Estimated by a model fitted to DFT

| compound | symmetry | case | theory | migration barrier [eV] |
|---|---|---|---|---|
| bulk 2H-tungsten diselenide | - | interstitial Hf diffusion, q=0 | surrogate r²SCAN | 1.67 |
| rutile tin dioxide | - | interstitial Ta diffusion, q=+4 | ML-estimated r²SCAN | 1.3 |
| wurtzite aluminum nitride | - | interstitial Cr diffusion, q=+1 | estimated r²SCAN | 2.09 |
| zinc-blende ZnS | - | interstitial Br diffusion, q=-1 | ML-estimated HSE | 0.63 |
| zinc-blende boron arsenide | - | interstitial Mn diffusion, q=0 | estimated HSE | 1.79 |
| SiGe | F-43m | S migration by the interstitial mechanism, ordered zinc-blende, charge +1 | ML-r²SCAN | 1.39 |
| garnet YAG | - | interstitial Ge diffusion, q=+4 | ML-predicted r²SCAN | 1.35 |
| ZnTe | F-43m | La migration by the vacancy mechanism, zinc-blende, on Zn's site, paired with a vacancy of Zn, charge -1 | ML-estimated r²SCAN | 1.63 |
| GeO2 | P42/mnm | N migration by the interstitial mechanism, rutile, charge +3 | surrogate r²SCAN | 1.1 |
| zinc-blende gallium phosphide | - | V_Ga-mediated C_Ga diffusion, q=-2 | ML-HSE | 2.98 |
| 4H-silicon carbide | - | V_Si-mediated Cr_Si diffusion, q=-1 | ML-r²SCAN | 4.01 |
| bixbyite indium oxide | - | interstitial As diffusion, q=+1 | surrogate r²SCAN | 1.12 |